Machine-learning estimates, not calculations

| compound | method | remark | result |
|---|---|---|---|
| P6_3/mmc Mg(0001) on top of Pnma FeB(110) | ML-estimated r2SCAN+rVV10 | - | work per unit area to separate the interface into two free surfaces 1.77 J m⁻² |
| P4/mbm Ta3B2(100) on top of P6_3/mmc Ta4AlC3(0001) | ML-estimated r2SCAN+rVV10 | - | work per unit area to separate the interface into two free surfaces 4.97 J m⁻² |
| Fm-3m PtIn2(111) on Pm-3m MgAu(100) | ML-estimated r2SCAN+rVV10 | - | work per unit area to separate the interface into two free surfaces 1.73 J m⁻² |
| P6_222 NbSi2(10-11) on top of Imm2 SrSi6N8(010) | ML-estimated r2SCAN+rVV10 | this method failed a lab check: work of separation | work per unit area to separate the interface into two free surfaces 2.25 J m⁻² |
| P-6m2 MoC(10-10) on top of Pm-3m AuZn(100) | ML-estimated r2SCAN+rVV10 | - | work per unit area to separate the interface into two free surfaces 2.97 J m⁻² |
| P-6m2 LiPd(0001) on top of Pm-3m YB6(111) | ML-estimated r2SCAN+rVV10 | - | work per unit area to separate the interface into two free surfaces 2.23 J m⁻² |
| P6/mmm LaCu2(0001) on top of Im-3m Ta(100) | ML-estimated r2SCAN+rVV10 | - | work per unit area to separate the interface into two free surfaces 3.88 J m⁻² |
| R-3m YOF(0001) on top of P2/c LuTaO4(010) | ML-estimated r2SCAN+rVV10 | - | work per unit area to separate the interface into two free surfaces 1.15 J m⁻² |
| I4/mcm Co2B(110) on top of Pnna GeAsSe(001) | ML-estimated r2SCAN+rVV10 | this method failed a lab check: work of separation | work per unit area to separate the interface into two free surfaces 1.85 J m⁻² |
| Cmcm Nb2B3(010) on Fm-3m Au(100) | ML-estimated r2SCAN+rVV10 | - | work per unit area to separate the interface into two free surfaces 3.46 J m⁻² |
| Pm-3m RuAl(110) on P63/mmc Li3P(10-10) | ML-estimated r2SCAN+rVV10 | this method failed a lab check: work of separation | work per unit area to separate the interface into two free surfaces 1.59 J m⁻² |
| Au(111) on top of diamond-structured C(110) | ML-estimated r2SCAN+rVV10 | this method failed its lab check | reversible work per unit area to separate the interface into two free surfaces 2.02 J m⁻² |
| AgMg(110) on top of ZrSiO4(101) | ML-estimated r2SCAN+rVV10 | this method failed a lab check: a work of adhesion's change between two substrates | reversible work per unit area to separate the interface into two free surfaces 1.44 J m⁻² |
| CuZn(110) on top of NaTaO3(001) | ML-estimated r2SCAN+rVV10 | this method failed a lab check: a work of adhesion's change between two substrates | reversible work per unit area to separate the interface into two free surfaces 0.78 J m⁻² |
| Pcca BiGaO3(100) on top of Pbcn AlTaO4(010) | ML-estimated r2SCAN+rVV10 | - | work per unit area to separate the interface into two free surfaces 1.43 J m⁻² |
| Pm-3m ThTe(110) on top of P-4m2 InGaP2(112) [zincblende (110)] | ML-estimated r2SCAN+rVV10 | this method failed a lab check: work of separation | work per unit area to separate the interface into two free surfaces 1.58 J m⁻² |
| Fm-3m Rh(110) on top of P2_1/c MoO2(10-1) | ML-estimated r2SCAN+rVV10 | - | work per unit area to separate the interface into two free surfaces 2.5 J m⁻² |
| P2_12_12_1 BeO2H2(001) on top of Fm-3m LiF(100) | ML-estimated r2SCAN+rVV10 | - | work per unit area to separate the interface into two free surfaces 0.33 J m⁻² |
| Pm-3m LaSn3(111) on top of P6_3mc CdBr2(0001) | ML-estimated r2SCAN+rVV10 | this method failed a lab check: work of separation | work per unit area to separate the interface into two free surfaces 0.38 J m⁻² |
| Pm-3n Mo3Ge(111) on top of R-3m TlErS2(0001) | ML-estimated r2SCAN+rVV10 | this method failed a lab check: work of separation | work per unit area to separate the interface into two free surfaces 1.4 J m⁻² |
| Ag(111) on CeO2(110) (fluorite structure) | ML-estimated r2SCAN+rVV10 | this method failed a lab check: a work of adhesion's change between two substrates | reversible work per unit area to separate the interface into two free surfaces 0.85 J m⁻² |
| Pnma PdGe(101) on top of Pmmn Cu3Sn(021) | ML-estimated r2SCAN+rVV10 | - | work per unit area to separate the interface into two free surfaces 2.26 J m⁻² |
| Fm-3m Au(110) on Fd-3m CoCr2O4(110) | ML-estimated r2SCAN+rVV10 | this method failed a lab check: work of separation | work per unit area to separate the interface into two free surfaces 1.18 J m⁻² |
| Pm-3m ScPt(111) on top of F-43m CdTe(111)A | ML-estimated r2SCAN+rVV10 | this method failed a lab check: work of separation | work per unit area to separate the interface into two free surfaces 1.66 J m⁻² |